Surrogate-model predictions for known or invented materials (not first-principles results).

AgZn2GaO4 (I-42m, tetragonal) by ML-r2SCAN -> effective mass (holes) 2.4 m0
LuV2MoO6 (P-1, triclinic) by ML-r2SCAN+U -> effective mass (holes) 7 m0
CaBiZnO2(AsO4) (P21/c) by ML-r2SCAN -> effective mass (holes) 4 m0
Bi2CrS4Cl (C2/m, monoclinic) by ML-r2SCAN+rVV10 -> effective mass (holes) 1.0 m0